formula	symmetry	method	electron effective mass [electron masses]
Zn2Sn3O8	P-1	ML-r2SCAN+U	0.244
Sr2(O2)Cl3	No. 12	ML-r²SCAN	27.1
Sc4Cr2Cu3Ag2S12	No. 2	ML-r²SCAN	2.8
C7H3LiN2O6	P21/c	ML-r2SCAN+rVV10	6.2
AgRbOsO4	No. 82	ML-r2SCAN+rVV10	3.2
Rb2TeF8	No. 1	ML-r²SCAN	1.52
Zn2NiPoO6	No. 14	ML-r2SCAN+U	0.32
LiCu2Ge2AuSe6	No. 2	ML-r²SCAN	0.33
C2H8AgN2O4Ru	No. 2	ML-r2SCAN+rVV10	17.0
HfPdPt2O6	No. 65	ML-r2SCAN+U	1.82
VHP2O7	P21	ML-r2SCAN+U+rVV10	10.5
PbZnO3	No. 161	ML-r²SCAN	0.176
Cs4ZnCl6	No. 167	ML-r2SCAN+rVV10	0.53
Fr2Na4Fe2O5	No. 12	ML-r2SCAN+U	0.45
CdPuO2(TeO3)2	No. 12	ML-r2SCAN+rVV10	8.5
Rb2CdO2	No. 60	ML-r²SCAN	0.38
AgCr(PO4)(OH)	No. 2	ML-r2SCAN+U	2.74
Rb2Tl2V4CrAg2O16	No. 2	ML-r²SCAN	17.8
Y2Sc4SiNi3O14	No. 14	ML-r2SCAN+U	8.1
SrSb2F12	No. 5	ML-r2SCAN+rVV10	0.87
Na2MnP2O7 (sodium manganese pyrophosphate)	No. 1	ML-r2SCAN+U	0.53
B12H14Cl4Br2Hf	No. 2	ML-r2SCAN+rVV10	7.3
Ag2SnTeO6	No. 146	ML-r²SCAN	0.272
B12H12O7	No. 2	ML-r2SCAN+rVV10	5.6
C8H20NiO8	No. 2	ML-r2SCAN+rVV10	30
C11H17Br2N3Zn	No. 2	ML-r2SCAN+rVV10	7.9
BaAg2HfS4	I222	ML-r2SCAN+rVV10	0.70
Ba4Ga2O7	No. 14	ML-r²SCAN	0.44
Ba2YScO5	No. 36	ML-r²SCAN	0.73
Ba3H5Cl	No. 63	ML-r²SCAN	0.76
Tm2Te3	Fddd	ML-r2SCAN+rVV10	0.34
Rb2Na2P2Se6	C2/m	ML-r2SCAN+rVV10	0.52